None of the values below was calculated or measured; each is a machine-learned estimate of what the named method would yield. Some random noise has been added.

The short answer is that the ML-predicted r2SCAN bulk-to-interface segregation energy for NiB on Si(001) with the N_Si substitutional defect at the interface (remark: an idealized interface) is -1.91 eV.
In the case of the Nb3Ge/Si(001) heterointerface hosting a single Au interstitial (remark: an idealized interface), the energy of segregation (dopant at the optimal interface site minus dopant in the semiconductor) from ML-predicted r2SCAN is -3.46 eV.
For the PtGe2 (CaCl2 type)/Si(001) interface with the B interstitial (remark: an idealized interface), we find the ML-predicted r2SCAN interfacial dopant segregation energy to be -2.6 eV.
ML-predicted r2SCAN puts the segregation energy (negative when the best interface site is more stable than a site inside the semiconductor) for the Zr3Cu4Si2/Si(110) interface with Ga on a host lattice site (remark: an idealized interface) at -0.98 eV.
